ML estimates for real and hypothetical materials (not first-principles results)

ML-r2SCAN+rVV10 with HSE06 band edges gives iodine at the sulfur position in potassium disulfide in P-62m (remark: further charges may be stable) a transition level above valence band (+1/0) of 0.81 eV.
ML-r2SCAN gives Sc at infinite dilution in iridium in Fm-3m a heat of solution from its element of -2.41 eV.
ML-r2SCAN+rVV10 predicts that HfCdB in P-3m1 has a bulk modulus of 127 GPa.
ML-r2SCAN+rVV10 gives β-Zr2N2S(0001)/rhombohedral CuAlO2(01-12) (remark: this method failed a lab check) a work of separation of 1.14 J/m².
ML-r2SCAN+rVV10 predicts that MoO2(TeO3) in P2_1/c has a formation energy of -1.69 eV/atom.
an ML model of a dielectric-dependent hybrid+SOC gives the SrZrO3–Ca0.5Pb0.5Hf0.5Ti0.5O3 heterointerface on a (001) PbZr0.75Sn0.25O3 substrate (remark: this method failed a lab check) an electron barrier from the first layer into the second of -1.25 eV.
ML-r2SCAN with HSE06 band edges gives the interface between VNi3 and GaN(0001) (remark: this method failed a lab check) an electron barrier of 0.79 eV.
ML-HSE06+SOC gives the InP0.75Sb0.25–InAs0.0625P0.9375 heterointerface on a (110) GaSb substrate (remark: this method failed a lab check) an electron barrier from the first layer into the second of -0.07 eV.